Estimated by a model fitted to DFT

CdTe(110) (F-43m) grown on YF3(111) (Pnma) by ML-estimated r²SCAN+rVV10 → W_sep 0.5 J/m^2
Nb(110)/B-type pentoxide-type Nb2O5(110) stack by ML-estimated r²SCAN+rVV10 (remark: this method failed a lab check: a work of adhesion's change between two substrates) → W_sep 2.6 J/m^2